ML-r²SCAN predicts that Mg3C2 in Fddd has a predicted electronic band gap of 0.0 eV.
ML-r²SCAN predicts that La2 Mg1 O6 Th1 in #123 has a predicted electronic band gap of 2.7 eV.
ML-r²SCAN+rVV10 predicts that Ga6O5Se in P-62m has a predicted electronic band gap of 1.7 eV.
ML-r²SCAN gives Li3 O6 Ti1 V2 in #12 a predicted electronic band gap of 0.1 eV.
ML-r²SCAN predicts that Mg3BaZn8 in P3m1 has a predicted electronic band gap of 0.0 eV.
ML-r²SCAN gives Ir2 Ni1 Rh1 in #63 a predicted electronic band gap of 0.0 eV.
ML-r²SCAN predicts that BiSc6Te3 in P21/m has a predicted electronic band gap of 0.0 eV.
ML-r²SCAN+U gives Co1 Na1 O4 V1 in #74 a predicted electronic band gap of 2.2 eV.
ML-r²SCAN gives KGaHgGeS4 in I-4 a predicted electronic band gap of 1.8 eV.
ML-rev-vdW-DF2 gives Ga1 Se2 Tl1 in #166 a predicted electronic band gap of 0.0 eV.
ML-r²SCAN+rVV10 predicts that C1 Sn1 V3 in #63 has a predicted electronic band gap of 0.0 eV.
ML-r²SCAN predicts that Pr3Cu3SbAs3 in P21/c (remark: 4f levels left out) has a predicted electronic band gap of 0.0 eV.
ML-r²SCAN+rVV10 predicts that C₁₁H₁₆N₂O₆Zn in #1 has a predicted electronic band gap of 4.1 eV.
ML-r²SCAN predicts that Ca1 O6 S1 Sr2 in #12 has a predicted electronic band gap of 5.1 eV.
ML-r²SCAN predicts that Sr2Zn3(PO4)2(TeO3)2 in P21/c has a predicted electronic band gap of 4.4 eV.
ML-r²SCAN predicts that Ni3 Pd1 in #187 has a predicted electronic band gap of 0.0 eV.